Estimates, from a fitted model

Chapter 3 focuses on ZnCo5Se (space group P4/mmm), with an ML-estimated lattice constant c of 6.0 Å.